These calculated values have been blurred a little, so none is exact

approximate DFT-HSE06 run on A-type La2O3, F_O–Zr_La complex (remark: a level of F_O–Zr_La(-2) may be missing) finished: pair binding energy for E_F at the CBM (> 0 is attractive) = -0.01 eV